Learned estimates of DFT results for possibly hypothetical materials (not simulated directly)

Ba7H12Cl2 (space group C2); ML-r²SCAN; distance to the next conduction band: 0.13 eV
Sr4Ga6O16S (space group I-43m); ML-r²SCAN; distance to the next conduction band: 2.09 eV